Output of a DFT surrogate for real and hypothetical materials (not calculations):

Within ML-r²SCAN, largely disordered LaMo on amorphous ZrO2 (remark: a learned potential made the glass) is found to have an unrelaxed interfacial separation energy per unit area of 4.0 J m⁻².
Within ML-r²SCAN, a largely disordered Al3Ru gate on a-HfO2 (remark: a learned potential made the glass) is found to have an unrelaxed interfacial separation energy per unit area of 2.5 J m⁻².
Within ML-r²SCAN, a largely disordered AlCd gate on a-ZrO2, with 4.5 interfacial O atoms per nm² (remark: a learned potential made the glass) is found to have an unrelaxed interfacial separation energy per unit area of 3.6 J m⁻².
a crystalline ZrC gate on a-ZrO2 was studied in ML-r²SCAN (remark: a learned potential made the glass), where its unrelaxed interfacial separation energy per unit area equals 2.1 J m⁻².
Within ML-r²SCAN, a WSi3 gate on a-HfO2, with 2 interfacial O atoms per nm² (remark: a learned potential made the glass) is found to have an unrelaxed interfacial separation energy per unit area of 2.5 J m⁻².
TlTi on amorphous HfSiO4 was studied in ML-r²SCAN (remark: a learned potential made the glass), where its unrelaxed interfacial separation energy per unit area equals 0.6 J m⁻².
Within ML-r²SCAN, a crystalline HfMoC2 gate on a-HfO2 (remark: a learned potential made the glass) is found to have an unrelaxed interfacial separation energy per unit area of 2.0 J m⁻².
Within ML-r²SCAN, a HfY gate on a-ZrO2, with 7 interfacial O atoms per nm² (remark: a learned potential made the glass) is found to have an unrelaxed interfacial separation energy per unit area of 4.0 J m⁻².
Within ML-r²SCAN, a BeZr gate on a-SiO2 (remark: a learned potential made the glass) is found to have an unrelaxed interfacial separation energy per unit area of 3.0 J m⁻².
Within ML-r²SCAN, a Sr3Al gate on a-Al2O3, with 7 interfacial O atoms per nm² (remark: a learned potential made the glass) is found to have an unrelaxed interfacial separation energy per unit area of 2.4 J m⁻².
Within ML-r²SCAN, crystalline PdRu on amorphous Al2O3 (remark: a learned potential made the glass) is found to have an unrelaxed interfacial separation energy per unit area of 1.2 J m⁻².
Within ML-r²SCAN, largely disordered Tl on amorphous HfSiO4 with 4.5 O/nm² between them (remark: a learned potential made the glass) is found to have an unrelaxed interfacial separation energy per unit area of 1.6 J m⁻².
Within ML-r²SCAN, RhTi on amorphous HfO2 (remark: a learned potential made the glass) is found to have an unrelaxed interfacial separation energy per unit area of 3.1 J m⁻².
Within ML-r²SCAN, a crystalline YNbN2 gate on a-ZrO2, with 2 interfacial O atoms per nm² (remark: a learned potential made the glass) is found to have an unrelaxed interfacial separation energy per unit area of 4.1 J m⁻².
a ZrBe gate on a-HfO2 was studied in ML-r²SCAN (remark: a learned potential made the glass), where its unrelaxed interfacial separation energy per unit area equals 3.7 J m⁻².
a crystalline ZnW gate on a-HfO2, with 7 interfacial O atoms per nm² was studied in ML-r²SCAN (remark: a learned potential made the glass), where its unrelaxed interfacial separation energy per unit area equals 2.7 J m⁻².
a crystalline RuTi gate on a-Al2O3 was studied in ML-r²SCAN (remark: a learned potential made the glass), where its unrelaxed interfacial separation energy per unit area equals 3.5 J m⁻².
a Cr3Zn gate on a-ZrO2 was studied in ML-r²SCAN (remark: a learned potential made the glass), where its unrelaxed interfacial separation energy per unit area equals 2.0 J m⁻².
Within ML-r²SCAN, a Tc3Zr gate on a-HfO2 (remark: a learned potential made the glass) is found to have an unrelaxed interfacial separation energy per unit area of 3.1 J m⁻².
Within ML-r²SCAN, Ti3Ir on amorphous HfSiO4 (remark: a learned potential made the glass) is found to have an unrelaxed interfacial separation energy per unit area of 2.8 J m⁻².
a crystalline Cu gate on a-ZrO2 was studied in ML-r²SCAN (remark: a learned potential made the glass), where its unrelaxed interfacial separation energy per unit area equals 0.8 J m⁻².
a crystalline Nb3V gate on a-Al2O3 was studied in ML-r²SCAN (remark: a learned potential made the glass), where its unrelaxed interfacial separation energy per unit area equals 3.2 J m⁻².
a Mo3Y gate on a-HfSiO4, with 2 interfacial O atoms per nm² was studied in ML-r²SCAN (remark: a learned potential made the glass), where its unrelaxed interfacial separation energy per unit area equals 2.3 J m⁻².
crystalline Au3Ta on amorphous ZrO2 with 2 O/nm² between them was studied in ML-r²SCAN (remark: a learned potential made the glass), where its unrelaxed interfacial separation energy per unit area equals 2.9 J m⁻².